compound & space group & functional & estimated bandgap energy [eV] \\
\hline
tetragonal BeZnHg2Te4 & #121 & ML-HSE06 & 1.3 \\